Surrogate-model predictions

Task: estimate the estimated HSE06 result for the nearest-neighbour pair of Al occupying one Hf site and one Lu atom in place of a host Hf atom in monoclinic HfO2.
Answer: binding energy of the -2 complex -0.01 eV